Estimates, from a fitted model

# ML-estimated energy gap [eV]; ML-estimated bulk modulus [GPa]; ML-estimated room-temperature thermal conductivity [W/(m K)]
K6Ta2.5Dy1.5Se22 1.6 21.4 0.62
Al0.15Ga0.85Sb 0.9 58 12.1
Ag2CdSiSe4 2.0 52 0.430
Rb2CuH2Br2 3.6 15.7 0.82
SrMnW2O8 2.9 93 1.99
VAg3Se4 1.1 23.9 0.75
Ca3GdInSe6 2.3 48.6 0.91
PtInSe2Br 1.6 28.3 1.64